Surrogate-model predictions

c-In₂O₃, Br_O–Fᵢ by ML-predicted HSE06 (remark: shallow levels aren't counted) → ε(2+/3+) − Ev 0.13 eV
wurtzite AlN, Si_Al–Liᵢ by surrogate HSE06 (remark: shallow levels aren't counted) → ε(0/2+) − Ev 4.53 eV
wurtzite GaN in P63mc, Cl on N's site next to W on Ga's site by ML-estimated HSE06 (remark: shallow levels aren't counted) → ε(3+/4+) − Ev 0.89 eV
cassiterite (SnO₂), Feᵢ–Naᵢ by ML-predicted HSE06 (remark: shallow levels aren't counted) → ε(2+/3+) − Ev 1.57 eV
hexagonal La₂O₃, W_La–Oᵢ by ML-estimated HSE06 (remark: shallow levels aren't counted) → ε(3-/2-) − Ev 4.75 eV
4H-SiC, Va_C–Feᵢ by ML-HSE06 (remark: shallow levels aren't counted) → ε(+/2+) − Ev 0.94 eV
rock-salt MgO, B_Mg–Br_O by ML-predicted HSE06 (remark: shallow levels aren't counted) → ε(2+/3+) − Ev 0.05 eV
baddeleyite-type HfO₂, Ca_Hf–Na_Hf by ML-estimated HSE06 (remark: shallow levels aren't counted) → ε(3-/-) − Ev 1.55 eV
beta-Si₃N₄, B_Si–Sn_Si by ML-HSE06 (remark: shallow levels aren't counted) → ε(3-/-) − Ev 4.69 eV
α-Al₂O₃, Sn_Al–Oᵢ by ML-predicted HSE06 (remark: shallow levels aren't counted) → ε(3-/-) − Ev 6.43 eV
monoclinic ZrO₂ in P2₁/c, #14, K_Zr–Li_Zr by estimated HSE06 (remark: shallow levels aren't counted) → ε(-/0) − Ev 1.25 eV
2H-MoS2 in P63/mmc, vacancy of Mo next to interstitial Mn by surrogate HSE06 (remark: shallow levels aren't counted) → ε(-/0) − Ev 0.5 eV